{"compound": "InSe", "space_group": "R3m", "system": "P on the Se site (P_Se)", "method": "ML-r2SCAN+rVV10 with HSE06 band edges", "remark": "further charges may be stable", "transition level ε(0/−) measured from the VBM [eV]": 0.09}
{"compound": "Li2Ga", "space_group": "P-62c", "system": "Ga–Li antisite pair, charge: 0", "method": "ML-DFT-r2SCAN", "close anti-site pair energy [eV]": 1.03}
{"compound": "Rb2KPdO2", "space_group": "Pnnm", "system": "(110) surface", "method": "ML-DFT-r2SCAN", "ionisation energy [eV]": 1.78}
{"compound": "LaBiF6", "space_group": "P42/m", "method": "ML-DFT-r2SCAN", "average electron effective mass [m_0]": 2.9}
{"compound": "Fe–Si–B metallic glass (86 at.% Fe, 5 at.% Si and 9 at.% B)", "method": "ML-DFT-r2SCAN", "remark": "a learned potential made the glass; the modulus is about 15% above a fully relaxed glass's", "E [GPa]": 155}
{"compound": "Ca3LaMn8Ga8", "space_group": "P4/nmm", "method": "ML-DFT-r2SCAN", "predicted energy gap [eV]": 0.00}
{"compound": "Zr2ClOF5(1 0 0) surface", "space_group": "P212121", "method": "ML-r2SCAN+rVV10", "ionisation energy [eV]": 8.85}
{"compound": "Y2SnSe2", "space_group": "P-4", "method": "ML-DFT-r2SCAN", "heat of formation [eV/atom]": -1.65}
{"compound": "Ba0.5Pb0.5TiO3/Sr0.5Ca0.5SnO3 on Y0.5Bi0.5Al0.5Lu0.5O3(001)", "method": "an ML model of a dielectric-dependent hybrid with spin–orbit coupling", "remark": "this method failed a lab check", "valence band discontinuity ΔEv (positive if higher in Ba0.5Pb0.5TiO3) [eV]": 1.78}
{"compound": "Ti4PtAgAu2", "space_group": "R-3m", "method": "ML-DFT-r2SCAN", "modulus of elasticity in shear [GPa]": 44.5}
{"compound": "F-43m GaP(110) on F-43m GaAs(100), fit 4", "method": "ML-r2SCAN+rVV10 with HSE06 band edges", "valence band discontinuity ΔEv (positive if higher in GaP) [eV]": -0.45}
{"compound": "a-SiPZrAlOx (Si:P:Zr:Al = 39:27:19:15)", "method": "ML-DFT-r2SCAN", "remark": "a learned potential made the glass", "static relative permittivity εr": 6.07}
{"compound": "K3Lu3Mo2W4O24", "space_group": "P3m1", "method": "ML-DFT-r2SCAN", "hole effective mass [m_0]": 10.5}
{"compound": "Tutton salt Rb2Mn(SO4)2·6H2O", "method": "ML-DFT-HSE06", "predicted energy gap [eV]": 5.40}
{"compound": "amorphous Zn39Sn32Co22In7 oxide", "method": "ML-DFT-r2SCAN", "remark": "a learned potential made the glass", "static relative permittivity εr": 14.5}
{"compound": "junction between β-AlGa0.75In0.25O3 and β-Al0.5In0.25Ga1.25O3 grown on β-Al0.25In0.25Ga1.5O3(−201)", "method": "an ML model of a dielectric-dependent hybrid with spin–orbit coupling", "remark": "this method failed a lab check", "conduction band discontinuity ΔEc (positive if higher in β-Al0.5In0.25Ga1.25O3) [eV]": -0.34}
{"compound": "GaP (110)/Pd5B2 interface", "method": "ML-DFT-r2SCAN", "interfacial energy per unit area (γ_int) [J m⁻²]": 0.57}
{"compound": "junction between BaGe0.25Hf0.75O3 and SrHf0.25Zr0.75O3 grown on Ba0.5Pb0.5SnO3(001)", "method": "an ML model of a dielectric-dependent hybrid with spin–orbit coupling", "remark": "this method failed a lab check", "conduction band discontinuity ΔEc (positive if higher in SrZr0.75Hf0.25O3) [eV]": -0.01}
{"compound": "Nb (100) on a NbO2 (100) substrate", "method": "ML-r2SCAN+rVV10 with HSE06 band edges", "remark": "this method failed a lab check", "electron Schottky barrier [eV]": 0.45}
{"compound": "Y2Ag2Te3S", "space_group": "Cm", "method": "ML-r2SCAN+rVV10", "average electron effective mass [m_0]": 0.59}
{"compound": "Cu3Au (111) in contact with KBr (001)", "method": "ML-r2SCAN+rVV10 with HSE06 band edges", "electron Schottky barrier [eV]": 2.59}
{"compound": "RhIn on AlP(110)", "method": "ML-DFT-r2SCAN", "interfacial energy per unit area (γ_int) [J m⁻²]": 0.81}
{"compound": "LiZnP (110) on a RuAs2 (101) substrate", "method": "ML-r2SCAN+rVV10", "remark": "this method failed a lab check", "ideal work of separation (W_sep) [J m⁻²]": 1.42}
{"compound": "a-Ga–Ge–As–Te–Se (11 at.% Ga, 38 at.% Ge, 13 at.% As, 15 at.% Te and 23 at.% Se)", "method": "ML-r2SCAN+D3", "remark": "a learned potential made the glass", "energy of formation per atom [eV/atom]": -0.09}
{"compound": "Ba2ScTaO6", "space_group": "P21/c", "system": "W on Ta's site", "method": "ML-DFT-HSE06", "remark": "further charges may be stable", "transition level ε(+/0) measured from the VBM [eV]": 3.68}
{"compound": "Ba9Sr3Dy2Co6O24(1 0 0) surface", "space_group": "C2", "method": "ML-DFT-r2SCAN", "remark": "4f levels left out", "ionisation energy [eV]": 3.17}
{"compound": "Te2SO4F6", "space_group": "P212121", "method": "ML-r2SCANh", "heat of formation [eV/atom]": -1.80}
{"compound": "crystalline V3Pt on amorphous HfO2 with 2 O/nm² between them", "method": "ML-DFT-r2SCAN", "remark": "a learned potential made the glass; this method failed a lab check", "effective gate work function φm,eff [eV]": 4.00}
{"compound": "amorphous tungsten strontium oxide (Sr/(W+Sr) = 0.17)", "method": "ML-r2SCAN+rVV10", "remark": "a learned potential made the glass", "E [GPa]": 35.9}
{"compound": "Hf5Mo9N5", "space_group": "P4/mmm", "method": "ML-DFT-r2SCAN", "predicted energy gap [eV]": 0.00}
{"compound": "BaZnP14(1 1 1) surface", "space_group": "Pnma", "method": "ML-DFT-r2SCAN", "specific surface energy [J m⁻²]": 0.38}
{"compound": "Zn2BiRu", "space_group": "Fm-3m", "method": "ML-DFT-r2SCAN", "heat of formation [eV/atom]": 0.18}